Estimates from a network trained on simulations for materials that may not exist (not first-principles results):

| crystal | functional | remark | ΔE_form [eV per atom] |
|---|---|---|---|
| Sc0.86Y0.14O1.5 glass | ML-r²SCAN+rVV10 | a learned potential made the glass | -3.8 |
| Al0.37Ti0.32Hf0.31O1.815 glass | ML-r²SCAN+rVV10 | a learned potential made the glass | -3.4 |
| amorphous Fe56Mo21Co13B10 | ML-r2SCAN | a learned potential made the glass | 0.2 |
| amorphous Ti43Si36Al21 oxide | ML-r²SCAN+rVV10 | a learned potential made the glass | -3.1 |
| Zn0.63Sn0.2Al0.17O1.285 glass | ML-r²SCAN+rVV10 | a learned potential made the glass | -1.9 |
| Sn0.94Nb0.06O2.03 glass | ML-r²SCAN+rVV10 | a learned potential made the glass | -1.8 |
| amorphous Sc29Hf26Al25Si20 oxide | ML-r²SCAN+rVV10 | a learned potential made the glass | -3.5 |
| Si0.79Ti0.21OxNy glass (N/(N+O) = 0.51) | ML-r²SCAN+rVV10 | a learned potential made the glass | -2.0 |
| Ti0.41Nb0.36Zr0.23O2.18 glass | ML-r²SCAN+rVV10 | a learned potential made the glass | -3.2 |
| Bi0.47Si0.3Zr0.23O1.765 glass | ML-r²SCAN+rVV10 | a learned potential made the glass | -2.4 |
| As9Ge32In5S54 glass | ML-r²SCAN+rVV10 | a learned potential made the glass | -0.2 |
| amorphous Nb83Ti17 oxide | ML-r²SCAN+rVV10 | a learned potential made the glass | -2.9 |
| amorphous Mg52Ti31Si17 oxide | ML-r²SCAN+rVV10 | a learned potential made the glass | -3.1 |
| amorphous Al82Zr14Y4 oxide | ML-r²SCAN+rVV10 | a learned potential made the glass | -3.3 |
| Al0.51Si0.27B0.22O1.635 glass | ML-r²SCAN+rVV10 | a learned potential made the glass | -3.0 |
| As17Ta5Te78 glass | ML-r²SCAN+rVV10 | a learned potential made the glass | 0.1 |
| Sb5Se35Zn60 glass | ML-r²SCAN+rVV10 | a learned potential made the glass | -0.5 |
| amorphous Si50Ta30La20 oxide | ML-r²SCAN+rVV10 | a learned potential made the glass | -3.1 |
| amorphous Zr53Fe31Hf16 oxide | ML-r²SCAN+rVV10 | a learned potential made the glass | -3.3 |
| amorphous Fe65Zr35 oxide | ML-r²SCAN+rVV10 | a learned potential made the glass | -2.8 |
| Ga0.65Al0.25Si0.1O1.55 glass | ML-r²SCAN+rVV10 | a learned potential made the glass | -2.4 |
| Ge35Se31Si34 glass | ML-r²SCAN+rVV10 | a learned potential made the glass | 0.0 |
| Ga0.53Sn0.47O1.735 glass | ML-r²SCAN+rVV10 | a learned potential made the glass | -1.9 |
| Zr0.47Ti0.41Nb0.12O2.06 glass | ML-r²SCAN+rVV10 | a learned potential made the glass | -3.4 |